Estimated by a model fitted to DFT

ML-HSE06 gives an oxygen interstitial adjacent to nitrogen on the oxygen site in alpha-quartz silica a binding energy (positive if they attract) (N_O(-1) + O_i(-2) → N_O–O_i(-3)) of -1.53 eV.

ML-estimated HSE06 gives phosphorus on the nitrogen site adjacent to carbon on the nitrogen site in beta-silicon nitride (No. 176) a binding energy (positive if they attract) (C_N(+1) + P_N(0) → C_N–P_N(+1)) of 1.24 eV.

ML-HSE06 predicts that nitrogen on the oxygen site adjacent to aluminum on the gallium site in monoclinic gallium(III) oxide has a binding energy (positive if they attract) (Al_Ga(0) + N_O(-1) → Al_Ga–N_O(-1)) of -0.24 eV.

surrogate HSE06 gives a silicon vacancy adjacent to a nitrogen-on-oxygen antisite in sinoite (disilicon dinitride oxide) a binding energy (positive if they attract) (N_O(-1) + v_Si(-3) → N_O–v_Si(-4)) of -1.25 eV.